1. AgRh2In2 in I4/mmm, (001) surface: ML-DFT (r2SCAN) surface energy 0.88 J/m2
2. Ge<sub>0.25</sub>Si<sub>0.75</sub>/Ge<sub>0.3125</sub>Si<sub>0.6875</sub> heterojunction, coherently strained to (001)-oriented Si<sub>0.375</sub>Ge<sub>0.625</sub>: ML-HSE06+SOC (remark: this method failed a lab check) hole barrier from the first layer into the second -0.03 eV
3. film of BiW on a-HfO<sub>2</sub>: ML-DFT (r2SCAN) (remark: a learned potential made the glass) unrelaxed work of separation 0.20 J/m²
4. MgRh on Si (111), with segregated P: ML-r2SCAN with HSE06 band edges (remark: this method failed a lab check) electron barrier 0.54 eV
5. Rh on 4H-SiC (000-1): ML-DFT (r2SCAN) interface energy -0.51 J/m²
6. film of BeIn on a-HfSiO<sub>4</sub>, with 7 O/nm² at the interface: ML-DFT (r2SCAN) (remark: a learned potential made the glass; this method failed a lab check) effective work function 4.34 eV
7. Y<sub>4</sub>Sb<sub>3</sub>Se in R-3m, rhombohedral, (01-15) surface: ML-DFT (r2SCAN) surface energy 0.71 J/m2
8. Fm-3m Cu (100)/P6<sub>3</sub>/mmc Al<sub>5</sub>C<sub>3</sub>N (0001) interface: ML-r2SCAN+rVV10 with HSE06 band edges (remark: this method failed a lab check) electron barrier 0.71 eV
9. PbRb<sub>2</sub>Cl<sub>6</sub> in Fm-3m, cubic: ML-r2SCAN+rVV10 (remark: without LO-TO splitting) top optical phonon 286 cm-1
10. Nb<sub>7</sub>Sc<sub>24</sub>B<sub>5</sub>SbP<sub>28</sub> in P6<sub>3</sub>/mmc, hexagonal, (10-10) surface: an ML model of the study of adsorption in HSE06 (starting from r2SCAN's structures) adsorption energy of S by HSE06 -2.34 eV
11. B<sub>10</sub>Fe<sub>20</sub>W<sub>34</sub>Zr<sub>36</sub> amorphous alloy: ML-DFT (r2SCAN) (remark: a learned potential made the glass; the modulus is about 15% above a fully relaxed glass's) Young's modulus 122 GPa
12. Ir on GaP(110): ML-DFT (r2SCAN) interface energy 0.68 J/m²